Machine-learning estimates, not calculations

Within surrogate r2SCAN+rVV10, Pbcm TlF(100) on I41/amd SrCu2O2(100) is found to have a W_sep of 0.51 J/m2.

Within surrogate r2SCAN+rVV10, thortveitite-type Lu₂Si₂O₇ (110) on top of rhombohedral YOF (0001) is found to have a W_sep of 1.21 J/m2.

fcc Rh (110) on top of WC-type MoP (101̄1) was studied in surrogate r2SCAN+rVV10, where its W_sep equals 4.37 J/m2.

Within surrogate r2SCAN+rVV10, Pm-3m PrMg(100) on P-3m1 Ta2C(0001) is found to have a W_sep of 2.83 J/m2.